# Learned estimates of DFT results for real and hypothetical materials

[ML-DFT-HSE06] Ag2 Cd1 Se2 Si1 Te2 (space group C2, #5), N_Se defect (remark: further charges may be stable): charge-state transition level (0/1+) referenced to the VBM = 0.01 eV
[ML-r2SCAN with HSE06 band edges] Ba1 O1 (space group Fm-3m, #225), Kᵢ defect, optimal growth conditions for forming the defect (remark: further charges may be stable): defect formation energy E^f for a mid-gap Fermi level = 1.82 eV
[ML-DFT-r2SCAN] Ba1 Cr2 Mg1 O8 (space group P-3m1, #164): average electron effective mass = 5.3 mₑ
[ML-r2SCAN+rVV10] Ga2 Ge1 Pt4 Rh1(110) slab (space group Pbam, #55): γ_surf = 1.68 J m⁻²
[ML-DFT-HSE06] As1 Hf1 Na1 O5 (space group P2₁/c, #14): optical dielectric constant = 3.06
[ML-r2SCAN+rVV10] a-Zn₀.₃₇Si₀.₂₂Sn₀.₂₃In₀.₁₈O₁.₅₄ (remark: a learned potential made the glass): tensile modulus = 98 GPa
[ML-DFT-r2SCAN] WGe2 on Ge(001): interfacial energy per unit area (γ_int) = 1.23 J m⁻²
[ML-DFT-r2SCAN] F2 O5 Sc2 Sr3 (space group I4/mmm, #139): optical dielectric constant = 3.38
[ML-DFT-r2SCAN] Pd3 Sn4 U3 (space group I-43d, #220), V_Pd⁰ defect, μ_Pd at the Pd-rich limit: defect formation enthalpy ΔH_f = 1.71 eV
[ML-DFT-HSE06] Al3 O6 Sb1 (space group P1, #1): optical dielectric constant = 3.34
[ML-r2SCAN+rVV10] F5 Rb1 Se1(011) slab (space group Pnma, #62): γ_surf = 0.21 J m⁻²
[ML-DFT-r2SCAN] Cd3 O5 Si1 (space group P-1, #2): m_h = 2.78 mₑ
[ML-r2SCAN+rVV10 with HSE06 band edges] monolayer GeS contacted by VS₂ (remark: this method failed a lab check): n-type Schottky barrier height = 2.09 eV
[ML-r2SCAN+rVV10] amorphous Ti89B11 oxide (remark: a learned potential made the glass): ΔE_form = -3.19 eV/atom
[ML-DFT-HSE06] O9 Pu2 Rb3 Sr1 (space group Cm, #8): optical dielectric constant = 3.78
[ML-r2SCAN+rVV10] monolayer WSi₂N₄ contacted by Hf (0001): unrelaxed work of adhesion = 0.31 J m⁻²